- CsRbLiCrO4(001) [Cm], from the bulk band edges: ML-hybrid DFT (HSE06) ionization energy 2.86 eV
- zirconium tin oxide ZrSnO4 [P2_1/c], (11-1) surface plane: ML-DFT (r2SCAN) E_surf 1.31 J/m^2
- iron titanium oxide Fe2Ti2O7 [P-1]: ML-r²SCAN+U hole eff. mass 6.1 mₑ
- Li6GeSb [P-6m2]: ML-r²SCAN, quasi-harmonic to first order αV/3 at 300 K (r2SCAN) 29.2 10⁻⁶/K
- potassium copper selenide KCuSe [P4/nmm], (001) surface plane: ML-r²SCAN+rVV10 E_surf 0.25 J/m^2
- intermetallic Sr2Ag4In3Sn [P-4m2]: ML-DFT (r2SCAN) estimated E_gap 0.00 eV
- lithium titanium sulfide LiTi3S6 [R-3]: ML-hybrid DFT (HSE06) estimated E_gap 0.00 eV
- ordered GeS0.5Se0.5 [R3m], N replacing Se: ML-r²SCAN+rVV10 with HSE06 band edges (remark: further charges may be stable) E(0/-) - E_VBM 0.05 eV
- a-Hf0.54Si0.33Al0.13O0.967N0.645: ML-r²SCAN+rVV10 (remark: a learned potential made the glass) Young modulus 153 GPa
- inverse perovskite Ti3InN(100) on hexagonal MoP(10-10), fit 2: ML-r²SCAN+rVV10 (remark: this method failed a lab check) work of separation 3.80 J/m^2
- intermetallic TaPt8Ga2 [Fm-3m]: ML-DFT (r2SCAN) modulus of rigidity 72 GPa
- AlGaAs2(001)/Be interface: ML-DFT (r2SCAN) interface energy 1.64 J/m^2